Estimated by a model fitted to DFT

rhombohedral LiPb (112̄0) on top of triclinic HfZrO₄ (001) [baddeleyite (001)] was studied in surrogate r2SCAN+rVV10 (remark: this method failed a lab check: work of separation), where its work of separation equals 1.15 J/m². tetragonal Pt₃Ge (101) on top of cubic SrCl₂ (111) was studied in surrogate r2SCAN+rVV10 (remark: this method failed a lab check: work of separation), where its work of separation equals 0.49 J/m². fcc Ag (111) on top of orthorhombic Ca₂SnO₄ (010) was studied in surrogate r2SCAN+rVV10 (remark: this method failed a lab check: work of separation), where its work of separation equals 1 J/m². Within surrogate r2SCAN+rVV10, cubic ZnSe (100) on top of rhombohedral MoS₂ (0001) is found to have a work of separation of 0.31 J/m². Within surrogate r2SCAN+rVV10, P63/mmc Nb2GaC(10-10) on P63/mmc Lu(0001) is found to have a work of separation of 2.76 J/m². Within surrogate r2SCAN+rVV10, fcc Ag (100) on top of rhombohedral KLaO₂ (101̄4) (remark: this method failed a lab check: work of separation) is found to have a work of separation of 0.6 J/m². Within surrogate r2SCAN+rVV10, hexagonal Ru (101̄1) on top of rhombohedral KLaO₂ (0001) (remark: this method failed a lab check: work of separation) is found to have a work of separation of 0.56 J/m². Ni(001) on TaN-ended Ta2N(11−21) (ε-Fe2N structure) was studied in surrogate r2SCAN+rVV10 (remark: this method has passed no lab check, and failed one on pairs that react), where its work of separation equals 4.82 J/m².